Estimated by a model fitted to DFT

crystal, symmetry, case, method, result
InGaZnO4, P2/m, "Be on In's site next to Fe on Ga's site, an ordered alloy", surrogate HSE06, "pair binding energy (Be_In⁺¹ + Fe_Ga⁺¹ ⇌ (Be_In-Fe_Ga)⁺², positive if bound) 0.12 eV"
wurtzite ZnO, #186, potassium on the zinc site adjacent to silver on the zinc site, ML-estimated HSE06, "pair binding energy (EF = Ev + Eg/2, positive if bound) 0.13 eV"